Estimates, from a fitted model

Columns: ML-estimated bulk modulus K [GPa]; ML-estimated heat of formation [eV/atom]
intermetallic MnBiRu: 95, -0.01
intermetallic CuEu(FeSn)4: 86, -0.18
CaTi4Se12Cu3: 74, -1.03
indium copper selenide (In2CuSe4): 38.0, -0.55
intermetallic Ir0.97Ru0.03: 350, 0.03
intermetallic Ni2Ga4Ir: 153, -0.46
N2OsNi2: 251, 0.09
iron cobalt sulfide (FeCoS2): 79, -0.51
Te0.24W0.76P [Cmcm]: 174, -0.39
hafnium tantalum platinum sulfide (HfTa2PtS9): 44.4, -1.08
titanium antimonide (Ti3Sb4): 83, -0.58
Sr2PO4: 89, -3.26
Fe3P0.31S0.69: 143, -0.25
calcium manganese terbium oxide (CaMnTb2O6): 161, -3.25
intermetallic LaAl0.36Ni4.64: 136, -0.30
silver carbide (AgC3): 61, 0.59
tin molybdenum oxide (SnMoO4): 200, -1.94
Hg3SrNb2O9 [Pm-3m]: 116, -2.01
rhodium carbide (Rh2C): 247, 0.02
La14O20(SeO4) [Cm, No. 8]: 121, -3.54
potassium nickel bromide (KNiBr3): 19.5, -1.24
Ti3Si0.76Ge0.24C2 [P63/mmc, No. 194]: 179, -0.90
TiSn5Se6O22: 40.7, -1.45
Ge0.42Mo3.58: 255, -0.08